In place of calculations or measurements, all entries below give a machine-learned model's estimate of what the named method would yield. Some random noise has been added.

Turning to Ge on a host lattice site at the interface of Cd on Si(100) (remark: an idealized interface), the ML-r2SCAN meta-GGA best-site segregation energy (interface minus semiconductor interior) amounts to 0.2 eV.
The ML-r2SCAN meta-GGA data give the interface segregation energy (lowest-energy interface site minus semiconductor bulk site) for interstitial C at the interface between YGe and Si(111) (remark: an idealized interface) as -2.2 eV.
Next is Cl at an interstitial site at the interface that Ge(100) forms with GdSi₂ (ThSi2 type) (remark: an idealized interface), where ML-r2SCAN meta-GGA puts the segregation energy (dopant energy at the best interface site minus that inside the semiconductor) at -5.1 eV.
With ML-r2SCAN meta-GGA, the segregation energy (best interface site versus semiconductor bulk, negative values favour pile-up) for one Cr atom in an interstitial position at the interface that Si(100) forms with CaBi₂ (remark: an idealized interface) is -1.27 eV.
The short answer is that the ML-r2SCAN meta-GGA interfacial segregation energy for a single vanadium interstitial at the boundary between SiGe(100) and a film of Re (hcp) (remark: an idealized interface) is -2.16 eV.
For the Mo interstitial at the Zn (hcp)/Si(110) interface (remark: an idealized interface), the segregation energy (energy change on moving the dopant from inside the semiconductor to its most stable interface site) expected from ML-r2SCAN meta-GGA is -1.8 eV.
If you need the segregation energy (final minus initial energy as the dopant leaves the semiconductor interior for the best interface site) for an interface between GdSi₂ and Si(110) containing C at an interstitial site (remark: an idealized interface), ML-r2SCAN meta-GGA gives -2.5 eV.
Density functional theory with ML-r2SCAN meta-GGA puts the minimum segregation energy (interface minus semiconductor interior, at the most favourable site) for an interface between YPb₂ and Si(100) containing Ga on the Si sublattice (remark: an idealized interface) at about -0.9 eV.
According to ML-r2SCAN meta-GGA, the minimum segregation energy (interface minus semiconductor interior, at the most favourable site) for the Te-on-Si substitution at the interface that Si(100) forms with a-In₀.₈Nb₀.₂O₁.₇ (remark: an idealized interface; a learned potential made the glass) equals -2.22 eV.
ML-r2SCAN meta-GGA predicts the minimum segregation energy (interface minus semiconductor interior, at the most favourable site) for the a-Hf₀.₆Mg₀.₄O₁.₆/Si(100) heterointerface hosting substitutional Sn (remark: an idealized interface; a learned potential made the glass) to be about -0.17 eV.
The bulk-to-interface segregation energy obtained with ML-r2SCAN meta-GGA for an interface between Be and SiGe(100) containing an extra vanadium atom between lattice sites (remark: an idealized interface) is -2.08 eV.
If you need the dopant segregation energy for the Rh (fcc)/SiGe(100) interface with one C atom in an interstitial position (remark: an idealized interface), ML-r2SCAN meta-GGA gives -1.6 eV.
Note on an extra Fe atom between lattice sites at the interface of Ge(111) with an overlayer of TaSi₂ (remark: an idealized interface): segregation energy (best interface site versus semiconductor bulk, negative values favour pile-up) with ML-r2SCAN meta-GGA is about -3.4 eV.
We report the ML-r2SCAN meta-GGA bulk-to-interface transfer energy (dopant energy at the best interface site minus that in the semiconductor) for the K/Si(111) interface with the Mg-on-Si substitution (remark: an idealized interface) as -1.96 eV.
The entry for one Au atom in an interstitial position at the interface of Si(110) with an overlayer of Ta₅B₆ (relaxed from COD 1511648) (remark: an idealized interface) records the ML-r2SCAN meta-GGA segregation energy (best interface site versus semiconductor bulk, negative values favour pile-up) as -2.2 eV.
For reference, the ML-r2SCAN meta-GGA segregation energy (dopant energy at the best interface site minus that inside the semiconductor) for one W atom in an interstitial position at the SiGe(100) face beneath a layer of a-ScTaO₄ (remark: an idealized interface; a learned potential made the glass) is 0.2 eV.
